Estimated by a model fitted to DFT

MoP$_2$(010)/NbB$_2$(10-11) interface by ML-predicted r2SCAN+rVV10 -> work of separation per unit area 1.57 J/m²
Pm-3n W(100) on C2/m Hf2Te(100) by ML-predicted r2SCAN+rVV10 -> work of separation per unit area 3.11 J/m²
I41/amd CaCrO4(100) on I41/amd TbAsO4(100) by ML-predicted r2SCAN+rVV10 -> work of separation per unit area 1.39 J/m²
TiB$_2$(10-12)/YNiSb(100) interface by ML-predicted r2SCAN+rVV10 (remark: this method failed a lab check: work of separation) -> work of separation per unit area 3.07 J/m²
Fd-3m MgCu2(111) on P3121 Se(10-10) by ML-predicted r2SCAN+rVV10 (remark: this method failed a lab check: work of separation) -> work of separation per unit area 2.31 J/m²
PrCd(111)/LaRh$_2$(111) interface by ML-predicted r2SCAN+rVV10 -> work of separation per unit area 3.19 J/m²
TaSe$_3$(10-2)/Ti$_2$N(110) interface by ML-predicted r2SCAN+rVV10 -> work of separation per unit area 3.18 J/m²
Ta$_2$Si(112)/NbIr(100) interface by ML-predicted r2SCAN+rVV10 -> work of separation per unit area 5.24 J/m²
P63/mmc Tb(0001) on Cmcm ZrSi2(010) by ML-predicted r2SCAN+rVV10 -> work of separation per unit area 3.62 J/m²
PdTe(0001)/DyCl$_3$(001) interface by ML-predicted r2SCAN+rVV10 (remark: this method failed a lab check: work of separation) -> work of separation per unit area 0.39 J/m²
YP(100)/BaNb$_2$O$_6$(001) interface by ML-predicted r2SCAN+rVV10 (remark: this method failed a lab check: work of separation) -> work of separation per unit area 1.22 J/m²
Fm-3m CrN(100) on R-3 CaSnO3(01-12) by ML-predicted r2SCAN+rVV10 -> work of separation per unit area 1.9 J/m²
Pm-3m YB6(111) on I41/amd BaCu2O2(100) by ML-predicted r2SCAN+rVV10 (remark: this method failed a lab check: work of separation) -> work of separation per unit area 1.27 J/m²
PtGeSe(100)/Mg$_3$NF$_3$(100) interface by ML-predicted r2SCAN+rVV10 -> work of separation per unit area 1.06 J/m²
Im-3m Cs(111) on F-43m ZnTe(111)A by ML-predicted r2SCAN+rVV10 (remark: this method failed a lab check: work of separation) -> work of separation per unit area 1.16 J/m²
RuAl(100)/NbGe$_2$(0001) interface by ML-predicted r2SCAN+rVV10 -> work of separation per unit area 5.2 J/m²
Ni$_3$Si(111)/Ni$_3$Ge(100) interface by ML-predicted r2SCAN+rVV10 -> work of separation per unit area 4.79 J/m²
Zr$_5$Al$_3$C(10-11)/RbDyS$_2$(10-14) interface by ML-predicted r2SCAN+rVV10 (remark: this method failed a lab check: work of separation) -> work of separation per unit area 1.62 J/m²
Pm-3m Cu3Au(100) on Pm-3m CoGa(110) by ML-predicted r2SCAN+rVV10 -> work of separation per unit area 3.28 J/m²
LaInO$_3$(001)/Al(111) interface by ML-predicted r2SCAN+rVV10 (remark: this method failed a lab check: a work of adhesion's change between two substrates) -> interface separation energy 1.73 J/m²
Fm-3m LiBr(100) on P21/c ZnAs2(100) by ML-predicted r2SCAN+rVV10 -> work of separation per unit area 0.31 J/m²
Re(10-11)/Ta$_2$C(0001) interface by ML-predicted r2SCAN+rVV10 -> work of separation per unit area 6.41 J/m²
Pnma NiSi(011) on Fm-3m Au(110) by ML-predicted r2SCAN+rVV10 -> work of separation per unit area 2.58 J/m²
LaRh$_2$(111)/hexagonal Co(10-11) interface by ML-predicted r2SCAN+rVV10 -> work of separation per unit area 3.05 J/m²
ScRh$_3$(111)/FePt(001) interface by ML-predicted r2SCAN+rVV10 -> work of separation per unit area 4.44 J/m²
TiAl$_3$(112)/NbIr$_3$(110) interface by ML-predicted r2SCAN+rVV10 -> work of separation per unit area 5.08 J/m²
Fd-3m LaPt2(100) on Cmcm YGe3(010) by ML-predicted r2SCAN+rVV10 -> work of separation per unit area 2.95 J/m²
TiSi$_2$(021) (Cmcm)/Na$_2$O(110) interface by ML-predicted r2SCAN+rVV10 (remark: this method failed a lab check: work of separation) -> work of separation per unit area 1.72 J/m²
LuS(100)/Zn(0001) interface by ML-predicted r2SCAN+rVV10 -> work of separation per unit area 1.31 J/m²
TaB$_2$(10-11)/SrPd$_5$(10-10) interface by ML-predicted r2SCAN+rVV10 -> work of separation per unit area 3.48 J/m²
YGa$_2$(10-11)/HfRu(110) interface by ML-predicted r2SCAN+rVV10 -> work of separation per unit area 3.01 J/m²
SrZrN$_2$(10-14)/RbBr(100) interface by ML-predicted r2SCAN+rVV10 -> work of separation per unit area 0.38 J/m²